Estimates from a network trained on simulations for real and hypothetical materials (not first-principles results).

We ran ML-r²SCAN on the (001) surface of LuRhF7 (space group P21) and found that its ionization potential is 8.80 eV.
When a ruthenium(0001)/sodium tantalate (001) stack is calculated with ML-r2SCAN+rVV10 with HSE06 band edges, the n-SBH is 0.49 eV.
When Sn3Sr8As2N3 (space group P-31m) is calculated with ML-HSE06, the predicted energy band gap is 0.00 eV.
We ran ML-r²SCAN on Al at infinite dilution in tantalum (space group Im-3m) and found that its solution energy E_sol (elemental solute reference) is -0.41 eV.
We ran ML-r²SCAN on Be2MgO3 (space group P-4m2) and found that its high-frequency dielectric constant ε∞ (r2SCAN) is 2.96.
When the Tc–Fe exchange defect in TcFe (space group Pm-3m) (charge: 0) is calculated with ML-r²SCAN, the formation energy of a pair of neighbouring anti-site defects is 0.04 eV.
When cobalt in contact with aluminum nitride (000-1) is calculated with ML-r²SCAN, the interfacial energy is 3.29 J m-2.
When C6H11I3N2 (space group P-1) is calculated with ML-r2SCAN+rVV10, the electron effective mass is 2.36 m₀.
When a (0001)-oriented surface of Cs7CNI6 (space group R3) (from the bulk band edges) is calculated with ML-r²SCAN, the ionization potential is 4.98 eV.
When Ag2Bi2Rh3SeCl9F6 (space group P21) is calculated with ML-r2SCAN+rVV10, the ΔEf is -1.33 eV per atom.
When TaTlF6 (space group Ia-3) is calculated with ML-r²SCAN, the valence-band hole effective mass is 2.32 m₀.
We ran ML-r²SCAN on amorphous Nb69Zr28La3 oxide (remark: a learned potential made the glass) and found that its zero-frequency dielectric constant is 23.2.
We ran an ML model of a learned potential on non-crystalline Si–Mg–O–N (22.4 at.% Si, 20.7 at.% Mg, 39.9 at.% O and 17.1 at.% N) and found that its density (d) is 2.77 g/cm^3.
We ran ML-r²SCAN on Bi2Mo3O12 (space group Pba2) and found that its valence-band hole effective mass is 3.5 m₀.
When YPt2 in contact with diamond(111) is calculated with ML-r2SCAN with HSE06 band edges (remark: this method failed a lab check), the n-SBH is 4.12 eV.
When a (112)-oriented surface of K2S·5H2O (space group Cmcm) is calculated with ML-r2SCAN+rVV10, the ionization potential is 4.35 eV.
When P63/mmc GaS(0001) on Pbcn BiVO4(010) is calculated with ML-r2SCAN+rVV10 with HSE06 band edges, the barrier height for holes going from GaS to BiVO4 is 1.91 eV.
When V2ScNa2RbO8 (space group P-3m1) is calculated with ML-DD-r2SCANH with spin-orbit coupling, the predicted energy band gap is 6.33 eV.
When La6NbCrTe5Se (space group C2/m) is calculated with ML-r2SCAN+rVV10, the Drude plasma frequency is 1.46 eV.
When non-crystalline PbTeSe (atomic ratio Pb:Te:Se = 33:4:63) is calculated with ML-r2SCAN+rVV10 (remark: a learned potential made the glass), the formation energy is -0.26 eV per atom.
We ran ML-r2SCAN+rVV10 on the molybdenum disilicide (110)/1L arsenene contact and found that its energy per unit area to separate the interface into unrelaxed slabs is 1.36 J m-2.
When MgRb2Br4 (space group Pnma) is calculated with ML-HSE06, the predicted energy band gap is 5.31 eV.
When the (0001) surface of Li2PtS3 (space group P-31m) is calculated with ML-r²SCAN, the E_ads of CO (r2SCAN) is -0.49 eV.
When amorphous Si61Sr20B13Al6 oxide is calculated with ML-r2SCAN+rVV10 (remark: a learned potential made the glass), the elastic modulus is 58 GPa.
When Al2Si2O7 (space group P21/c) (temperature: 300) is calculated with ML-r²SCAN, the direction-averaged phonon thermal conductivity of the isotopically pure crystal at 300 K from the Boltzmann transport equation with r2SCAN is 18.8 W/m-K.
When Al5Zn2Sr (space group Immm) is calculated with ML-r²SCAN, the rigidity modulus is 41.5 GPa.
When CeSrKSbO6 (space group F-43m) (calculated at 300 K) is calculated with ML-r²SCAN, the lattice thermal conductivity κl in the absence of isotopic disorder is 2.91 W/m-K.
We ran ML-r²SCAN on AlRh2Hf2 (space group C2/c) and found that its Drude plasma frequency is 2.96 eV.
When Im-3m K(100) on I-42d CuGaSe2(110) is calculated with ML-r2SCAN+rVV10 (remark: this method failed a lab check), the W_sep is 0.87 J m-2.
When BiAl3F12 (space group P63/m) is calculated with ML-HSE06, the predicted energy band gap is 7.80 eV.
When SmPtTa (space group Pmmn) is calculated with ML-r²SCAN, the Drude plasma frequency is 3.51 eV.
When InRhLi2 (space group F-43m) is calculated with ML-r²SCAN, the ΔEf is -0.40 eV per atom.